Machine-learning estimates, not calculations

ML-estimated HSE06 gives Lu_i, q = +1 in 3C-SiC a migration barrier of 1.81 eV.
estimated r2SCAN predicts that N_P bound to a nearest-neighbour P vacancy in the +1 charge state in zinc-blende GaP has a migration barrier of 2.76 eV.